ML-r2SCAN gives Ta₃Ag (Cmmm) a Ranganathan–Ostoja-Starzewski anisotropy index of 0.5. ML-r2SCAN gives Mg₆AgGa₅ (Cmmm) a λ at the reflectance dip of 508 nm. ML-r2SCAN gives Ba₂Zr₁₁O₂₄ (P1) a largest piezoelectric shear constant d of 12 pC/N. ML-r²SCAN + SOC predicts that C₁₀H₈Hg₃ClN₂O₄Mg₂ (C2/c) has a spin splitting of the valence band of 0.0 meV. ML-r2SCAN predicts that Sr₂HfS₄ (Pbca) has a T_D of 282 K. ML-r²SCAN shifted to the HSE06 gap predicts that Ba₅Yb₈Zn₄O₂₁ (I4/m) has an ideal PCE at 0.5 μm absorber thickness (direct transitions only) of 0 %. ML-r²SCAN shifted to the HSE06 gap gives Rb2NpZrO6 (Fm-3m) an estimated absorption threshold measured from the band-gap energy of 0.67 eV. ML-HSE06 + SOC predicts that the junction between In₀.₁₂₅Al₀.₄₃₇₅Ga₀.₄₃₇₅N and GaN, coherently strained to (10−10)-oriented GaN has an estimated band gap E_g of In₀.₁₂₅Al₀.₄₃₇₅Ga₀.₄₃₇₅N of 3.5 eV.